Crystal	Symmetry	System	Method	Result
tetragonal Ta4CN4	#87	(310) face	ML-RPBE	energy of adsorption of COOH (GGA-RPBE) -0.9 eV
Ni(001) on CaMoO4(001) (scheelite structure)	-	-	ML-r2SCAN+rVV10 with HSE06 band edges	n-SBH 0.7 eV